# Learned estimates of DFT results

1. rhombohedral Bi2Te2Se(0001) on hexagonal WS2(0001): ML-r2SCAN+rVV10 with HSE06 band edges valence-band offset (Bi2Te2Se minus WS2) 0.04 eV
2. cubic Na2Se(110) on orthorhombic CaBr2(110): ML-r2SCAN+rVV10 with HSE06 band edges valence-band offset (Na2Se minus CaBr2) 1.64 eV
3. rhombohedral IrF3(01-12) on tetragonal CuInS2(101): ML-r2SCAN+rVV10 with HSE06 band edges valence-band offset (IrF3 minus CuInS2) -0.24 eV
4. orthorhombic perovskite YScO3(100) on cubic antiperovskite K3OI(100): ML-r2SCAN+rVV10 with HSE06 band edges valence-band offset (YScO3 minus K3OI) -1.30 eV
5. I4/mmm Ba2ZnN2(110) on I-42d AgInSe2(110): ML-r2SCAN+rVV10 with HSE06 band edges valence-band offset (Ba2ZnN2 minus AgInSe2) 0.02 eV
6. tetragonal SnO2(110) on γ-Ca2GeO4(101): ML-r2SCAN+rVV10 with HSE06 band edges valence-band offset (SnO2 minus Ca2GeO4) -0.82 eV
7. hexagonal Sc2O2S(0001) on tetragonal MnO2(100): ML-r2SCAN+rVV10 with HSE06 band edges valence-band offset (Sc2O2S minus MnO2) 0.95 eV
8. cubic CdS(111)A on trigonal SnSe2(0001): ML-r2SCAN+rVV10 with HSE06 band edges valence-band offset (CdS minus SnSe2) 0.50 eV
9. orthorhombic CaTiO3(001) on cubic ZnS(110): ML-r2SCAN+rVV10 with HSE06 band edges valence-band offset (CaTiO3 minus ZnS) -2.24 eV
10. orthorhombic PbBr2(001) on cubic Si(100), coincidence cell 2: ML-r2SCAN+rVV10 with HSE06 band edges valence-band offset (PbBr2 minus Si) -2.27 eV
11. half-Heusler LiAlGe(110) on cubic BaSnO3(100): ML-r2SCAN+rVV10 with HSE06 band edges valence-band offset (LiAlGe minus BaSnO3) 3.38 eV
12. Ia-3 In2O3(110) on R32 Ga7Te10(01-12): ML-r2SCAN+rVV10 with HSE06 band edges valence-band offset (In2O3 minus Ga7Te10) -2.44 eV
13. Fm-3m BaO(100) on R-3m Sb2Te3(0001): ML-r2SCAN+rVV10 with HSE06 band edges valence-band offset (BaO minus Sb2Te3) -0.32 eV
14. orthorhombic Sb2Se3(100) on tetragonal GeO2(100): ML-r2SCAN+rVV10 with HSE06 band edges valence-band offset (Sb2Se3 minus GeO2) 3.33 eV
15. tetragonal KN3(100) on tetragonal CuGaSe2(101): ML-r2SCAN+rVV10 with HSE06 band edges valence-band offset (KN3 minus CuGaSe2) -1.97 eV
16. trigonal Li2CeP2(0001) on orthorhombic GeSe(100): ML-r2SCAN+rVV10 with HSE06 band edges valence-band offset (Li2CeP2 minus GeSe) -0.34 eV